Estimated by a model fitted to DFT

When a nearest-neighbor Cᵢ–Y(Ga) pair in zinc-blende gallium(III) arsenide is calculated with ML-HSE06 hybrid DFT (remark: shallow levels aren't counted), the E(0/1−) - E_VBM is 1.1 eV.

When Si on O's site next to interstitial F in monoclinic HfO2 [P21/c] is calculated with ML-estimated HSE06 hybrid DFT (remark: shallow levels aren't counted), the E(1+/0) - E_VBM is 3.27 eV.

We ran estimated r2SCAN meta-GGA on the Co–vacancy pair moving on the C sublattice in 3C-silicon carbide [F4̄3m, No. 216] (neutral charge state) and found that its migration barrier is 4.95 eV.

When a nearest-neighbor Clᵢ–Si(As) pair in CuAu-type In₀.₅Ga₀.₅As (alloy with ordered site occupancy) is calculated with estimated HSE06 hybrid DFT, the binding energy (Fermi energy at the valence band edge, energy released on pairing) is 0.84 eV.

We ran ML-HSE06 hybrid DFT on a nearest-neighbor Feᵢ–Be(Al) pair in 2H-aluminum nitride and found that its binding energy (Be(Al)¹⁻ + Feᵢ⁰ -> (Be(Al)–Feᵢ)¹⁻, energy released on pairing) is 0.45 eV.

When a nearest-neighbor V(B)–Ga(N) pair in c-boron nitride is calculated with ML-predicted HSE06 hybrid DFT, the binding energy (Ga(N)¹⁺ + V(B)⁰ -> (Ga(N)–V(B))¹⁺, energy released on pairing) is 7.13 eV.

We ran ML-HSE06 hybrid DFT on a nearest-neighbor Hᵢ–Sc(Si) pair in β-silicon nitride and found that its binding energy (Sc(Si)¹⁻ + Hᵢ¹⁺ -> (Sc(Si)–Hᵢ)⁰, energy released on pairing) is 1.23 eV.

When a nearest-neighbor Crᵢ–Se(Te) pair in zinc-blende cadmium telluride is calculated with surrogate HSE06 hybrid DFT, the binding energy (neutral defects, energy released on pairing) is 0.2 eV.

When a nearest-neighbor P(Ga)–O(N) pair in hexagonal gallium(III) nitride is calculated with ML-HSE06 hybrid DFT (remark: shallow levels aren't counted), the E_CBM - E(3+/1+) is 1.39 eV.

We ran ML-estimated HSE06 hybrid DFT on a nearest-neighbor N(Ge)–B(Ge) pair in zinc-blende Si₀.₅Ge₀.₅ (alloy with ordered site occupancy) and found that its binding energy (B(Ge)¹⁻ + N(Ge)¹⁺ -> (B(Ge)–N(Ge))⁰, energy released on pairing) is 0.17 eV.

We ran surrogate HSE06 hybrid DFT on Ca on Sr's site next to Li on Sr's site in tetragonal SrTiO3 [I4/mcm] and found that its binding energy (neutral defects, energy released on pairing) is -0.11 eV.

We ran ML-HSE06 hybrid DFT on a nearest-neighbor Fᵢ–S(O) pair in quartz (silicon dioxide) [P3₂21, No. 154] (remark: shallow levels aren't counted) and found that its E(0/1−) - E_VBM is 3.44 eV.

When a nearest-neighbor V(O)–Te(O) pair in bromellite (beryllia) is calculated with surrogate HSE06 hybrid DFT (remark: shallow levels aren't counted), the E(1−/2−) - E_VBM is 7.88 eV.

We ran ML-HSE06 hybrid DFT on C on Ga's site next to Ga on Sb's site in zinc-blende GaSb [F-43m] (remark: shallow levels aren't counted) and found that its E(0/1−) - E_VBM is 0.08 eV.

We ran ML-HSE06 hybrid DFT on vanadium interstitial migration in hexagonal lanthana [P3̄m1, No. 164] (neutral charge state) and found that its migration barrier is 1.28 eV.

When a nearest-neighbor Re(Hf)–La(Hf) pair in zircon-type hafnium orthosilicate is calculated with ML-HSE06 hybrid DFT, the binding energy (Fermi energy at mid-gap, energy released on pairing) is 0.4 eV.